Machine-learning estimates for real and hypothetical materials

trigonal Ti6Ge2N9 (space group P-3m1) | ML-r2SCAN | Debye temperature 626 K
Ba3AlO4F (space group Pnma) | ML-r2SCAN | Debye temperature 332 K
tetragonal Y3PtPd2Ga3 (space group P4_2/mcm) | ML-r2SCAN | Debye temperature 244 K
La5AgSe8 (space group F-43m) | ML-r²SCAN+rVV10 | Debye temperature 149 K
hexagonal Ti3Pd2Sn3 (space group P-62m) | ML-r2SCAN | Debye temperature 319 K
orthorhombic Mg2TiNbO5N (space group Pbca) | ML-r2SCAN | Debye temperature 697 K
AlSi23 (space group Pm-3n) | ML-r2SCAN | Debye temperature 568 K
orthorhombic LaPdAl2 (space group Cmcm) | ML-r2SCAN | Debye temperature 301 K
trigonal MgScGaAgIr (space group P3m1) | ML-r2SCAN | Debye temperature 277 K
monoclinic TlCoCuSiPt (space group P2_1/m) | ML-r2SCAN | Debye temperature 217 K
cubic Mg5InNiSn4Pd6 (space group F-43m) | ML-r2SCAN | Debye temperature 267 K
Ca10ScSn8PW2 (space group P4/mmm) | ML-r2SCAN | Debye temperature 268 K
triclinic Sr2LaMnNi4O11 (space group P-1) | ML-r²SCAN+U | Debye temperature 502 K
cubic Hf3ZrC4 (space group Pm-3m) | ML-r2SCAN | Debye temperature 587 K
monoclinic MnAl5Ni2P2Ir5 (space group P2) | ML-r2SCAN | Debye temperature 388 K
triclinic Sc8CuSe4Te3 (space group P1) | ML-r2SCAN | Debye temperature 330 K